In place of calculations or measurements, all entries below give a machine-learned model's estimate of what the named method would yield. Some random noise has been added.

The complex binding energy (> 0 is attractive) for neutral pair from neutral constituents for Se on Si's site next to interstitial Ti in diamond cubic Si (Fd-3m), according to ML-predicted hybrid DFT (HSE06), is about 0.8 eV.
Checked the ML-predicted hybrid DFT (HSE06) interstitial trapping energy (energy before capture minus energy after, neutral charge states throughout) for Mn at an interstitial site added to the GaV cluster in diamond-cubic germanium (Fd-3m) and got 3.53 eV.
Q: What is the ML-predicted hybrid DFT (HSE06) E_bind (neutral pair from neutral constituents, energy released on pairing) for the Fe–Sr complex (Fe_Ge–Sr_Ge) in α-germanium? A: 1.7 eV.
The stepwise interstitial binding energy obtained with ML-predicted hybrid DFT (HSE06) for the C interstitial held at a vacant site bordered by four Sn in substitutional positions in diamond cubic Si (Fd3̄m) (remark: all defects neutral) is about 3.9 eV.
Our ML-predicted hybrid DFT (HSE06) estimate of the association energy for neutral defects (> 0 is attractive) for the La_Ge-Zr_i complex in zinc-blende SiGe (ordered alloy structure) is 2.5 eV.
For reference, the ML-predicted hybrid DFT (HSE06) incremental interstitial binding energy for a complex of one vacancy and three As on adjoining lattice sites in diamond-cubic germanium (Fd-3m, No. 227) after capturing the Zr interstitial (remark: all defects neutral) is 2.1 eV.
For interstitial Zn next to interstitial Zr in diamond-cubic Ge (Fd-3m), the ML-predicted hybrid DFT (HSE06) binding energy (positive if they attract) (between neutral defects) is about 1.17 eV.
What does ML-predicted hybrid DFT (HSE06) give for the pair binding energy for neutral pair from neutral constituents (positive if bound) of a pair made of a Br substitutional on Si and interstitial Au in zincblende Si0.5Ge0.5 (long-range-ordered alloy)? 2.0 eV.
